Fe3Sb (space group Pmmn), (001)-oriented surface / ML-r2SCAN+rVV10 / directionally averaged tensile surface stress 1.7 N/m
U2N2In (space group I4/mmm), (101)-oriented surface / ML-r2SCAN / directionally averaged tensile surface stress 0.6 N/m
Fe5CoGe2 (space group Pn-3m), (100)-oriented surface / ML-r2SCAN / directionally averaged tensile surface stress 2.2 N/m
Ra2ZrO4 (space group Pbam), (111)-oriented surface / ML-r2SCAN / directionally averaged tensile surface stress 0.4 N/m
BeP4 (space group P21/c), (010) surface / ML-r2SCAN / directionally averaged tensile surface stress 0.6 N/m
Zn4Al6O12Se (space group I-43m), (100)-oriented surface / ML-r2SCAN / directionally averaged tensile surface stress -1.2 N/m
SrSe (space group Pm-3m), (111) surface / ML-r2SCAN / directionally averaged tensile surface stress 0.7 N/m
ordered Ba0.75Sr0.25O (space group R-3c), (11-20)-oriented surface / ML-r2SCAN+U / directionally averaged tensile surface stress 0.7 N/m
CrZnAl2 (space group P4/mmm), (103)-oriented surface / ML-r2SCAN / directionally averaged tensile surface stress 2.0 N/m
KVP2S7 (space group C2), (001)-oriented surface / ML-r2SCAN / directionally averaged tensile surface stress 0.0 N/m
Sr9Ca7Pt6O27 (space group C2), (11-2)-oriented surface / ML-r2SCAN / directionally averaged tensile surface stress 0.8 N/m
ScY2 (space group Imma), (011)-oriented surface / ML-r2SCAN / directionally averaged tensile surface stress 0.7 N/m
Sr3As2O8 (space group R-3m), (01-12) surface / ML-r2SCAN / directionally averaged tensile surface stress 1.1 N/m
Bi2GeSe5 (space group Cmc2_1), (110)-oriented surface / ML-r2SCAN / directionally averaged tensile surface stress 0.1 N/m
ZrTi5 (space group Cmmm), (110)-oriented surface / ML-r2SCAN / directionally averaged tensile surface stress 1.3 N/m
nickel monoboride (space group Pm-3m), (110)-oriented surface / ML-r2SCAN / directionally averaged tensile surface stress 4.1 N/m
Ag3In(VS4)2 (space group C2/m), (51-1)-oriented surface / ML-r2SCAN / directionally averaged tensile surface stress 0.3 N/m
Ra3V2S8 (space group R-3m), (0001)-oriented surface / ML-r2SCAN+rVV10 / directionally averaged tensile surface stress 0.4 N/m
sodium hexafluorophosphate (space group Fm-3m), (111)-oriented surface / ML-r2SCAN / directionally averaged tensile surface stress 0.1 N/m
RbTiTlBiO6 (space group P4/mmm), (112)-oriented surface / ML-r2SCAN / directionally averaged tensile surface stress 0.8 N/m
Y4N2S2Se (space group C2/m), (20-1)-oriented surface / ML-r2SCAN / directionally averaged tensile surface stress 0.9 N/m
Zn3Hg10Se3S10 (space group C2/c), (111) surface / ML-r2SCAN+rVV10 / directionally averaged tensile surface stress 0.1 N/m
Na2Cu2Zr4O11 (space group P-1), (010) surface / ML-r2SCAN / directionally averaged tensile surface stress 1.1 N/m
Mo3Sn (space group Pm-3n), (211)-oriented surface / ML-r2SCAN / directionally averaged tensile surface stress 3.0 N/m
Ca3Mg11 (space group Immm), (100)-oriented surface / ML-r2SCAN / directionally averaged tensile surface stress 0.4 N/m
YEr2AsP2O12 (space group I4_1/a), (112)-oriented surface / ML-r2SCAN / directionally averaged tensile surface stress 1.4 N/m
C10H11ClN2O2S (space group P-1), (010)-oriented surface / ML-r2SCAN+rVV10 / directionally averaged tensile surface stress 0.1 N/m
Al2CAs (space group P63/mmc), (10-10) surface / ML-r2SCAN / directionally averaged tensile surface stress 1.2 N/m
RhAu2Al2 (space group I4/mmm), (001)-oriented surface / ML-r2SCAN / directionally averaged tensile surface stress 1.5 N/m
Sr2MgZrO6 (space group C2/m), (31-1)-oriented surface / ML-r2SCAN / directionally averaged tensile surface stress 0.3 N/m
NaAgGeO3 (space group P2_12_12_1), (001)-oriented surface / ML-r2SCAN / directionally averaged tensile surface stress -0.2 N/m
K5NbO5 (space group C2/m), (110)-oriented surface / ML-r2SCAN / directionally averaged tensile surface stress 0.3 N/m